Estimated by a model fitted to DFT

[ML-r2SCAN+rVV10] cubic FeRh (110)/hexagonal MoTe₂ (0001) stack (remark: this method failed a lab check: work of separation): W_sep = 1.2 J m-2
[ML-r2SCAN+rVV10] hexagonal Zn (0001)/orthorhombic YAlO₃ (110) stack (remark: this method failed a lab check: work of separation): W_sep = 0.8 J m-2
[ML-r2SCAN+rVV10] cubic PrN (100)/orthorhombic Ba₂ZnBi₂ (010) stack: W_sep = 0.6 J m-2
[ML-r2SCAN+rVV10] 1T-PtTe₂ (0001)/hexagonal PtSb (101̄0) stack: W_sep = 0.5 J m-2
[ML-r2SCAN+rVV10] cubic MgPd (110)/rhombohedral RbLaSe₂ (101̄4) stack (remark: this method failed a lab check: work of separation): W_sep = 0.9 J m-2
[ML-r2SCAN+rVV10] orthorhombic YGe₃ (001)/Td-WTe₂ (001) stack: W_sep = 0.5 J m-2
[ML-r2SCAN+rVV10] P-6m2 WN(10-10) on F-43m SiC(100) (remark: this method failed a lab check: work of separation): W_sep = 2.9 J m-2
[ML-r2SCAN+rVV10] C2/m In2Si2O7(110) on Pnma BaH2(100): W_sep = 1.7 J m-2
[ML-r2SCAN+rVV10] tetragonal AgYTe₂ (100)/monoclinic TiS₃ (101̄) stack: W_sep = 0.2 J m-2
[ML-r2SCAN+rVV10] body-centered tetragonal In (101)/ilmenite-type CaSnO₃ (0001) stack (remark: this method failed a lab check: work of separation): W_sep = 0.6 J m-2
[ML-r2SCAN+rVV10] hexagonal Ru₇B₃ (112̄0)/D03 LaMg₃ (111) stack: W_sep = 3.8 J m-2
[ML-r2SCAN+rVV10] orthorhombic OsP₂ (001)/hexagonal K₃P (101̄0) stack: W_sep = 1.1 J m-2